{"compound": "Tl2SF4", "space_group": "I4/mmm, no. 139", "method": "ML-r²SCAN+rVV10", "ZPE [meV/atom]": 35.2}
{"compound": "Nb6Ag2Se3S9", "space_group": "P63/mcm", "method": "ML-r2SCAN", "ZPE [meV/atom]": 41.1}
{"compound": "Sr3NiGe5O10", "space_group": "P-1, no. 2", "method": "ML-r²SCAN+U", "ZPE [meV/atom]": 57.1}
{"compound": "Ca3AlCNCl2", "space_group": "P42", "method": "ML-r2SCAN", "ZPE [meV/atom]": 51.3}
{"compound": "Fe4Ni2As4H4S5O15", "space_group": "P-1, no. 2", "method": "ML-r²SCAN+U", "ZPE [meV/atom]": 90}
{"compound": "MgS2O6Cl2", "space_group": "P-3, no. 147", "method": "ML-r²SCAN+rVV10", "ZPE [meV/atom]": 87}
{"compound": "CdGa4As4Se", "space_group": "R3m, no. 160", "method": "ML-r2SCAN", "ZPE [meV/atom]": 31.0}
{"compound": "ZrTi2Al2Co3", "space_group": "P-3m1, no. 164", "method": "ML-r2SCAN", "ZPE [meV/atom]": 41.3}
{"compound": "Hf2GaC", "space_group": "P6_3/mmc, no. 194", "method": "ML-r2SCAN", "ZPE [meV/atom]": 46.7}
{"compound": "In2Te2S", "space_group": "Cc, no. 9", "method": "ML-r²SCAN+rVV10", "ZPE [meV/atom]": 24.4}
{"compound": "Ba7ZrCo7Si9", "space_group": "Pm, no. 6", "method": "ML-r²SCAN+rVV10", "ZPE [meV/atom]": 36.1}
{"compound": "Rb2ThCl6", "space_group": "P-3m1", "method": "ML-r²SCAN+rVV10", "ZPE [meV/atom]": 21.8}